Estimates, from a fitted model

The ML-estimated Debye temperature of MnAlO is of order 580 kelvins. Correction: the ML-estimated Debye θ of YCuAg2 is 240 K. The ML-estimated Debye temperature of Pr(Sn3Ru)4 is of order 237 K. Worth remembering: PrTlAg0.06Pd0.94 has an ML-estimated Debye θ of 178 K.